{"formula": "SnGeSi₂", "sg": "I4̄2d", "case": "at 300 kelvin", "xc": "ML-r²SCAN", "Wigner coherence term as a percentage of total κL": 0.1}
{"formula": "ScIrO4", "sg": "P21/c", "case": "at 300 K", "xc": "ML-r²SCAN", "Wigner coherence term as a percentage of total κL": 1.6}